# Surrogate-model predictions for materials that may not exist (not first-principles results)

Q: What does ML-r2SCAN give for SrOs2O6 in P-31m?
A: The mh* is 2.6 m_0.